Estimates, from a fitted model

Each compound, then its ML-estimated band gap [electron volts]
CuNi(CO)₄ = 2.40
Na₂BaP₂Se₆ = 2.81
YAgSnS₄ = 1.65
Tb3B(SO)3 = 2.56
TeMo₃Se₇Br₆ = 1.34
Al0.04Fe2.8O4 = 2.15
CeNdP₂O₈ = 4.25
H2HfO6Se = 4.78
CsAgMnTe₂ = 1.85
Ta2Na2BaS11 = 2.06
Cl₁₈Rb₄SbSn₃Tl = 3.08
Na₄Ga₄Si₁₉ = 0.94
NaGa₄SbSe₈ = 2.27
Ta₁.₉₇Nb₀.₀₃Tl₄S₁₁ = 1.66
Nd₃W(ClS₂)₃ = 2.07
RbTbF₄ (No. 88) = 9.96
KLaZrTe₄ = 0.89
Li₀.₁₃Na₀.₈₇MgBi = 0.05
GaP₀.₃₁Sb₀.₆₉ = 1.02
HgBeTe₂ = 1.39
NaHgN = 0.72
As4IF3O4 = 3.50
InCuSe0.57S1.43 = 1.33
Cs₂Hg₃Ge₂Te₇.₆S₀.₄ (No. 5) = 1.19